Approximate values: calculated results with some random noise added.

The approximate HSE06 number for the binding energy (positive if they attract) (Fermi level at the conduction band's bottom) of the B–Si complex (B_Si–Si_i) in diamond cubic Si is about 0.70 eV.
Within the approximate HSE06 approximation, the binding energy (positive if they attract) (Sb_Si(+1) + v_Si(-2) + e⁻ → Sb_Si–v_Si(-2)) for a Sb-vacancy complex (Sb_Si–V_Si) in Si-I (remark: the host may rearrange around v_Si(-2)) takes the value 1.80 eV.
System: the Nb–vacancy complex (Nb_Hf–V_O) in monoclinic HfO2; functional: approximate HSE06; binding energy (positive if they attract) (Nb_Hf(0) + v_O(0) → Nb_Hf–v_O(0)): about 0.97 eV.
The approximate HSE06 functional places the binding energy (positive if they attract) (Fermi level at mid-gap) for the C–O complex (C_N–O_N) in wurtzite AlN (P63mc) at 0.63 eV.
Method: approximate HSE06; property: binding energy (positive if they attract) (Mg_Zn(0) + v_Zn(-2) → Mg_Zn–v_Zn(-2)); structure: the Mg–vacancy complex (Mg_Zn–V_Zn) in wurtzite ZnO (P63mc); value: 0.07 eV.
With the approximate r²SCAN functional, the binding energy (positive if they attract) (As_Ga(+2) + Ga_As(-1) → As_Ga–Ga_As(+1)) for the As–Ga complex (As_Ga–Ga_As) in zinc-blende GaAs (F-43m) works out to 2.27 eV.
The approximate HSE06 functional places the binding energy (positive if they attract) (Fermi level at the valence band's top) for the Al–Sn complex (Al_Ge–Sn_Ge) in Ge-I at -0.14 eV.
Checked the approximate r²SCAN binding energy (positive if they attract) (C_O(+6) + N_O(-1) → C_O–N_O(+5)) for the C–N complex (C_O–N_O) in o-HfO2 (Pca21) (remark: C_O–N_O(+5) may not be converged; the host may rearrange around C_O(+6); C_O(+6) may not be converged) and got about 2.41 eV.
The approximate r²SCAN prediction for the binding energy (positive if they attract) (Ta_Zr(+1) + Y_Zr(-1) → Ta_Zr–Y_Zr(0)) of the Ta–Y complex (Ta_Zr–Y_Zr) in monoclinic ZrO2 (P21/c) is about 0.5 eV.
With the approximate HSE06 functional, the binding energy (positive if they attract) (Fermi level at the conduction band's bottom) for the S–Ti complex (S_C–Ti_Si) in 4H-SiC works out to 1.82 eV.
Checked the approximate r²SCAN binding energy (positive if they attract) (Al_Mg(+1) + Ga_Mg(-1) → Al_Mg–Ga_Mg(0)) for the Al–Ga complex (Al_Mg–Ga_Mg) in MgO (Fm-3m) and got 0.40 eV.
Approximate r²SCAN predicts the binding energy (positive if they attract) (N_Se(-1) + P_Se(-1) → N_Se–P_Se(-2)) for the N–P complex (N_Se–P_Se) in 2H-WSe2 (remark: N_Se–P_Se(-2) has its parts in two layers) to be about -0.3 eV.
Note on an oxygen divacancy (V_O–V_O) in HfO2 (Pca21): binding energy (positive if they attract) (v_O(0) + v_O(+1) → v_O–v_O(+1)) with approximate HSE06 is -0.1 eV.
Using approximate PBE0, we find that the binding energy (positive if they attract) (Mg_Al(-1) + Si_Al(-1) → Mg_Al–Si_Al(-2)) for the Mg–Si complex (Mg_Al–Si_Al) in theta-Al2O3 is about 0.0 eV.
Based on approximate HSE06, the binding energy (positive if they attract) (La_Hf(0) + Ti_Hf(0) → La_Hf–Ti_Hf(0)) for the La–Ti complex (La_Hf–Ti_Hf) in ZrHfO4 (Pc, an ordered alloy) is estimated at 0.27 eV.
Turning to Cu on Ga's site next to Si on Ga's site in zinc-blende GaAs (F-43m), the approximate HSE06 binding energy (positive if they attract) (Cu_Ga(-2) + Si_Ga(+1) → Cu_Ga–Si_Ga(-1)) amounts to about 1.11 eV.
